Predictions of a model fitted to DFT for materials that may not exist.

crystal & symmetry & functional & remark & result \\
\hline
Mg2ZnCdHgS5 & I-4m2 & ML-r2SCAN+rVV10 and r2SCAN & - & strongest infrared line wavenumber 300 1/cm \\
Y$_3$Ag$_3$Ti$_8$ & Immm & ML-r2SCAN & - & minimum Drude plasma frequency over polarization directions 1.58 eV \\
NbB2 on Si(110) & - & ML-r2SCAN with HSE06 band edges & this method failed a lab check & Schottky barrier to the valence band 0.65 eV \\
NbAg4Hg2SeI9 & Pm & ML-optB86b-vdW & - & predicted lowest direct bandgap 0.50 eV \\